Predictions of a model fitted to DFT for known or invented materials (not simulated directly):

formula  space group  theory  ΔHf [eV/atom]
Ca1 Ni1 Sr1  P2₁/m, monoclinic  ML-DFT (r2SCAN)  -0.02
O48 Te11 U1 W4  P1̄, triclinic  ML-DFT (r2SCAN)  -1.41